* La2SnMoO8 in I-4: ML-r2SCAN integrated intensity of the strongest infrared absorption band 3146 km/mol
* Na2CaCuP2O9 in P-3: ML-r²SCAN and HSE06 integrated intensity of the strongest infrared absorption band 3592 km/mol
* Na2PtSe2S in Cmc21: ML-r²SCAN+rVV10 and r²SCAN integrated intensity of the strongest infrared absorption band 166 km/mol
* Na2TiSiPb2O7 in P-1: ML-r2SCAN integrated intensity of the strongest infrared absorption band 1629 km/mol